Estimated by a model fitted to DFT

ErMg(110) covered by α-W(100) was studied in estimated r2SCAN+rVV10, where its ideal work of separation equals 3.7 J m⁻².

Within estimated r2SCAN+rVV10, Na2HgO2(001) covered by CaSnF6(01-12) is found to have an ideal work of separation of 0.3 J m⁻².

Within estimated r2SCAN+rVV10, Ni2In3(0001) covered by In(101) is found to have an ideal work of separation of 1.6 J m⁻².

Ni(111) on Bi2O3(010) (bismite structure) was studied in estimated r2SCAN+rVV10 (remark: this method failed a lab check: a work of adhesion's change between two substrates), where its ideal work of separation equals 1.3 J m⁻².

K2S3(100) covered by InTaO4(110) was studied in estimated r2SCAN+rVV10, where its ideal work of separation equals 0.6 J m⁻².

Within estimated r2SCAN+rVV10, Bi(01-15) covered by MgPd(111) is found to have an ideal work of separation of 2 J m⁻².

Within estimated r2SCAN+rVV10, the interface between Co(0001) and wurtzite-type AlN(11−20) (remark: this method failed its lab check) is found to have an ideal work of separation of 2.2 J m⁻².

AlGaAs2(112) [zincblende (110)] covered by Cu3TaS4(110) was studied in estimated r2SCAN+rVV10, where its ideal work of separation equals 0.9 J m⁻².